Values estimated by a neural network for materials that may not exist (not calculations)

ML-DFT (r2SCAN) gives Pd15Ir7Sn9ZrSr3 [P2/m, no. 10] a least unscreened plasma energy over polarisations of 1.95 eV.
ML-DFT (r2SCAN) predicts that Au8GaSi2 [C2/m] has a least unscreened plasma energy over polarisations of 4.52 eV.
ML-DFT (r2SCAN) predicts that Sc5HfRh6 [Cmmm] has a least unscreened plasma energy over polarisations of 4.42 eV.
ML-DFT (r2SCAN) gives Mg2MoNbN4 [P2/m] a least unscreened plasma energy over polarisations of 1.58 eV.